Wherever a method is named below, the value is a machine-learned estimate of what it would give, not a calculation or measurement. Some random noise has been added.

Result for the Rh/Ge(001) interface with the Ti_i defect (remark: an idealized interface), ML-r2SCAN level, interfacial segregation energy: -3.1 eV.
For In(101) on Sr-ended cubic perovskite-type SrVO3(001) with a sheet density of 9.6e14 N atoms per cm² trapped beneath the film (remark: not checked against measurements), ML-r2SCAN gives the relaxed work of separation as 0.1 J/m2.
Property: neutral-state binding energy; system: a single Re atom replacing In with the V_As defect as its nearest neighbour in In0.5Ga0.5As, with In and Ga in alternate (001) planes (the real alloy is mostly random); ML-HSE06 value: about -0.4 eV.
The ML-r2SCAN prediction for the dopant segregation energy (positive if the dopant prefers the semiconductor interior to every interface site) of an interstitial Zr atom in the interfacial region of Mo3Si/SiGe(110) (remark: an idealized interface) is -3.3 eV.
